# Surrogate-model predictions for known or invented materials (not first-principles results)

trigonal Te in P3_121, H at an interstitial site (H_i)
functional: ML-HSE06 hybrid DFT
remark: further charges may be stable
(0/-1) acceptor level above the valence band: 0.51 eV